- Ga0.1875Al0.8125Sb/AlSb0.75As0.25, (001) orientation, at the in-plane lattice constant of In0.125Al0.875Sb: ML-HSE06 with spin–orbit coupling (remark: this method failed a lab check) valence band offset ΔE_v (positive if lower in the second layer) 0.10 eV
- InAs/Al0.3125In0.6875As, (001) orientation, at the in-plane lattice constant of AlP0.1875Sb0.8125: ML-HSE06 with spin–orbit coupling (remark: this method failed a lab check) valence band offset ΔE_v (positive if lower in the second layer) 0.15 eV
- AlSb0.1875As0.8125/Ge0.875Si0.125, (001) orientation, at the in-plane lattice constant of GaAs: ML-HSE06 with spin–orbit coupling (remark: this method failed a lab check) valence band offset ΔE_v (positive if lower in the second layer) -0.75 eV
- Si0.75Ge0.25/Si0.34375Ge0.625Sn0.03125 on Si0.25Ge0.75(001): ML-HSE06 with spin–orbit coupling (remark: this method failed a lab check) valence band offset ΔE_v (positive if lower in the second layer) -0.26 eV
- Ge0.84375Si0.15625/Ge0.34375Si0.65625, (001) orientation, at the in-plane lattice constant of Si0.96875Sn0.03125: ML-HSE06 with spin–orbit coupling (remark: this method failed a lab check) valence band offset ΔE_v (positive if lower in the second layer) 0.53 eV
- Al0.5In0.5As/In0.125Al0.625Ga0.25As0.5Sb0.5, (001) orientation, at the in-plane lattice constant of ZnTe: ML-HSE06 with spin–orbit coupling (remark: this method failed a lab check) valence band offset ΔE_v (positive if lower in the second layer) -0.30 eV
- AlAs/Si0.21875Ge0.75Sn0.03125, (001) orientation, at the in-plane lattice constant of Si0.375Ge0.625: ML-HSE06 with spin–orbit coupling (remark: this method failed a lab check) valence band offset ΔE_v (positive if lower in the second layer) -1.08 eV
- Ge0.90625Si0.09375/Ge0.375Si0.625, (001) orientation, at the in-plane lattice constant of Si0.78125Ge0.21875: ML-HSE06 with spin–orbit coupling (remark: this method failed a lab check) valence band offset ΔE_v (positive if lower in the second layer) 0.57 eV